Estimates, from a fitted model

Columns: ML-estimated atomic volume Ω [Å³]; ML-estimated shear modulus [GPa]
CaHo2O4 | 13.8, 68
BaCrI4 | 39, 7.6
AsNa3SSe3 | 25, 8.0
As2BLi2O8Rb | 13.1, 27.6
P5K4OS2Cl2 | 26, 10.2
CCdFe2Pr2 | 19.4, 35.7
CoMgO4Yb | 11.0, 64
LiSm3O4 | 13.8, 66